Neural-network predictions for real and hypothetical materials:

We ran ML-DFT-r2SCAN on the (100) surface of Y2Ti18V3Ga3Fe2 [Amm2] and found that its work function is 3.52 eV.
When Zn0.875Cd0.125Se/Zn0.8125Mg0.1875Se on ZnSe(001) is calculated with ML-HSE06+SOC (remark: this method failed a lab check), the hole barrier from the first layer into the second is 0.18 eV.
We ran ML-r2SCAN+rVV10 on Cs₂TlNbS₄ (cesium thallium niobium sulfide) [Fmm2] and found that its hole mass is 1.57 m_e.
When NbC deposited on AlGaSb₂ (110) is calculated with ML-DFT-r2SCAN, the interface energy is 1.03 J/m².
We ran ML-DFT-r2SCAN on the (110) facet of CuSc₇V₇O₃₂Se [Fmm2] and found that its surface energy is 0.75 J/m2.
When the interface between crystalline Ti₃TaC₄ and amorphous Al₂O₃ is calculated with ML-DFT-r2SCAN (remark: a learned potential made the glass; this method failed a lab check), the effective work function is 4.28 eV.
We ran ML-DFT-r2SCAN on Ca₂Tm₂O₅ (calcium thulium oxide) [Pnnm] and found that its bulk modulus is 118 GPa.
We ran ML-r2SCAN+rVV10 on the (101) facet of intermetallic Ni₂Ir [Pnma] and found that its surface energy is 2.78 J/m2.
When LaBi₃Te₆ (lanthanum bismuth telluride) [R3̄m] is calculated with ML-r2SCAN+rVV10, the energy of formation is -0.62 eV/atom.
We ran ML-r2SCAN with HSE06 band edges on ZrAs deposited on SiGe (001) (remark: this method failed a lab check) and found that its electron barrier is 0.50 eV.
When amorphous SiAlZrOx (Si:Al:Zr = 57:22:21) is calculated with ML-r2SCAN+rVV10 (remark: a learned potential made the glass), the Young's modulus is 81 GPa.
We ran an ML model of the study of adsorption in HSE06 (starting from r2SCAN's structures) on the (011̄2) facet of beryllium orthovanadate [R3̄m] and found that its adsorption energy of H2O by HSE06 is -0.93 eV.
We ran ML-r2SCAN+rVV10 on cubic Au (111) on top of rhombohedral B₆O (0001) (remark: this method failed a lab check) and found that its work of separation is 2.73 J/m².
We ran ML-r2SCAN+rVV10 with HSE06 band edges on P63/mmc MgMoN2(10-10) on Pnma YAlO3(100) and found that its valence offset (film less substrate) is 4.95 eV.
When the (110) facet of intermetallic AcFeV₃ [I4mm] is calculated with ML-RPBE, the adsorption energy of H by RPBE is -0.75 eV.
When the (100) facet of potassium nickel phosphate [Pna2₁] is calculated with ML-DFT-r2SCAN, the ionization energy is 5.10 eV.